Estimated by a model fitted to DFT

Compound & Symmetry & Case & Method & Remark & Result \\
\hline
β-Ga2O3 & C2/m & nearest-neighbor pair of P in place of one Ga atom and C in place of one O atom & ML-HSE06 & shallow levels aren't counted & location of ε(+2/+1) above the valence band edge 2.69 eV \\
wurtzite AlN & - & nearest-neighbour pair of O substituting for N and the Fe-on-Al substitution & estimated HSE06 & shallow levels aren't counted & transition level for +1/0 relative to the VBM 2.34 eV \\
In2O3 & Ia-3 & interstitial Ta diffusion, bixbyite, charge +3 & ML-estimated r2SCAN & - & activation energy for migration 1.87 eV \\
ZnSe & - & interstitially diffusing Ge carrying total charge +2, zinc-blende & ML-predicted r2SCAN & - & migration barrier 1.1 eV \\
wurtzite GaN & - & complex of a Be interstitial and a Li_i interstitial & estimated HSE06 & shallow levels aren't counted & ε(+3/+1) − E_V 2.88 eV \\
AlAs & F-43m & Mo migration by the interstitial mechanism, zinc-blende, charge 0 & ML-estimated HSE06 & - & diffusion barrier 1.62 eV \\
monoclinic ZrO2 & P21/c & Y_Zr substitutional defect as a nearest neighbour of the Sn-on-Zr substitution & surrogate HSE06 & shallow levels aren't counted & ε(-1/-3) − E_V 4.38 eV \\
monoclinic HfO2 & - & P_Hf-F_i pair & ML-predicted HSE06 & - & binding energy (positive if they attract) (P_Hf(+1) + F_i(-1) → P_Hf–F_i(0)) 0.91 eV \\
Si-I & - & V_Si-Ni_i complex & ML-HSE06 & - & neutral complex dissociation energy 1.33 eV \\
diamond & - & Cu_i-Ni_i pair & surrogate HSE06 & shallow levels aren't counted & +2/+1 thermodynamic level below the CBM 4.64 eV \\
bixbyite Y2O3 & - & K_Y-O_i complex & ML-predicted HSE06 & shallow levels aren't counted & +2/+1 level relative to the VBM 0.58 eV \\
rutile SnO2 & P42/mnm & substitutional Si on the Sn site directly beside Cd on the Sn sublattice & ML-HSE06 & - & pair binding energy (Cd_Sn(-1) + Si_Sn(0) → Cd_Sn–Si_Sn(-1)) 0.79 eV \\
ceria (CeO2) & - & Sn_Ce-Sr_Ce pair & estimated HSE06 & - & E_B (neutral) 0.67 eV \\
Al2O3 & - & O-site P with an adjacent O vacancy with charge +1, corundum & ML-r2SCAN & - & migration barrier 3.03 eV \\
zinc-blende GaAs & - & Sn on Ga's site next to Ta on Ga's site & estimated HSE06 & - & stabilization energy of the pair in Sn_Ga(+1) + Ta_Ga(+1) → Sn_Ga–Ta_Ga(+2) -0.23 eV \\
rutile GeO2 & P42/mnm & W in place of one Ge atom next to a C atom at an interstitial site & estimated HSE06 & - & reaction energy gain for W_Ge(+2) + C_i(+2) → W_Ge–C_i(+4) -1.11 eV \\